Estimated by a model fitted to DFT

As on O's site next to interstitial Ni in monoclinic HfO2 (space group P21/c) was studied in ML-estimated HSE06, where its binding energy (positive if they attract) (As_O(+1) + Ni_i(+2) → As_O–Ni_i(+3)) equals 0.56 eV.